Estimates for ideal, clean interfaces

Crystal & Theory & Remark & Ideal work of separation [J m-2] \\
\hline
R3̄m RbTbSe₂(101̄4)/R3̄m RbSmSe₂(101̄4) & estimated r²SCAN+rVV10 & - & 1 \\
Pt(111)/Nb-terminated Nb₂AlC(0001) interface & estimated r²SCAN+rVV10 & this method has passed no lab check, and failed one on pairs that react & 6.1 \\
P-6m2 ZrTe(10-11) on Fd-3m Si(111) & estimated r²SCAN+rVV10 & this method failed a lab check: work of separation & 2.6 \\
Pnma Ni₃B(010)/Pm3̄m PrB₆(111) & estimated r²SCAN+rVV10 & - & 3.6 \\
P6₃/mmc Ti₃SiC₂(0001)/P6/mmm SrPd₅(0001) & estimated r²SCAN+rVV10 & - & 5.7 \\
I4̄2m Cu₂CdGeSe₄(001)/I4/mmm SnF₄(001) & estimated r²SCAN+rVV10 & - & 0.3 \\
I41/a CaMoO4(001) on I-42d SiO2(100) & estimated r²SCAN+rVV10 & - & 1.7 \\
P6/mmm TaB₂(101̄2)/I4/mmm La₂O₂Te(103) & estimated r²SCAN+rVV10 & this method failed a lab check: work of separation & 1.6 \\
R3̄m B₆P(101̄1)/F4̄3m InAs(100) & estimated r²SCAN+rVV10 & - & 2.5 \\
Pm3̄m TmAu(100)/Pm3̄m NdCd(100) & estimated r²SCAN+rVV10 & - & 2.7 \\
Cu(001)/Li₃PO₄(010) interface & estimated r²SCAN+rVV10 & this method failed a lab check: a work of adhesion's change between two substrates & 0.7 \\
Pm3̄m TiIr₃(110)/I4/mcm Zr₂Ni(110) & estimated r²SCAN+rVV10 & - & 5.7 \\
Na(110) on Na2O(111) (antifluorite structure) & estimated r²SCAN+rVV10 & this method failed a lab check: a work of adhesion's change between two substrates & 0.3 \\
Cmcm Zr₃AlN(001)/Fddd Ag₂SO₄(001) & estimated r²SCAN+rVV10 & this method failed a lab check: work of separation & 2.5 \\
P4/mmm BaNb₄O₆(100)/Pm3̄m Cu₃Au(100) & estimated r²SCAN+rVV10 & - & 2.4 \\
F4̄3m NiMnSb(111)/Fm3̄m Al(100) & estimated r²SCAN+rVV10 & - & 2.6 \\
Ba(110)/Mo-terminated MoB₂(0001) interface & estimated r²SCAN+rVV10 & this method has passed no lab check, and failed one on pairs that react & 2 \\
P63/mmc BaAgSb(0001) on P-3m1 Ho2O2Se(0001) & estimated r²SCAN+rVV10 & - & 0.4 \\
I4/mmm KAgO(110)/R3m Sb₂TeSe₂(0001) & estimated r²SCAN+rVV10 & - & 0.3 \\
P63/mmc Tm(0001) on Fm-3m SrSe(100) & estimated r²SCAN+rVV10 & this method failed a lab check: work of separation & 1 \\
P6₄22 TaSi₂(101̄1)/I4/mcm Ir₃Si(001) & estimated r²SCAN+rVV10 & - & 5 \\
Im-3 IrP3(100) on Amm2 BaTiO3(100) & estimated r²SCAN+rVV10 & - & 1.1 \\
P3̄1m Ta₂N(112̄1̄)/P4₂/mnm FeF₂(101) & estimated r²SCAN+rVV10 & this method failed a lab check: work of separation & 2.1 \\
P2₁/c Pt₅Se₄(001)/P4̄m2 InGaSb₂(100) [zincblende (110)] & estimated r²SCAN+rVV10 & this method failed a lab check: work of separation & 1 \\
Fd3̄m Y₂Ti₂O₇(100)/Fm3̄m RbI(100) & estimated r²SCAN+rVV10 & - & 0.6 \\
P4/mmm CoPt(100)/R3̄c GaF₃(011̄2) & estimated r²SCAN+rVV10 & this method failed a lab check: work of separation & 0.7 \\
Fm3̄m ZrC(100)/Fd3̄m Ge(111) & estimated r²SCAN+rVV10 & this method failed a lab check: work of separation & 2.1 \\
Pmn21 WTe2(001) on Fm-3m ThN(111) & estimated r²SCAN+rVV10 & - & 1.9 \\
Cmcm YGe(001)/Fm3̄m Co₂MnGa(110) & estimated r²SCAN+rVV10 & - & 2.6 \\
Pm-3m ScRh3(111) on Fd-3m SrPd2(111) & estimated r²SCAN+rVV10 & - & 2.8 \\
R3̄ MgPdF₆(011̄2)/Cmc2₁ Ge₂ON₂(010) & estimated r²SCAN+rVV10 & - & 1.1 \\
Pm-3m NdHg(100) on P-62m Pd2Ge(10-10) & estimated r²SCAN+rVV10 & - & 3.2 \\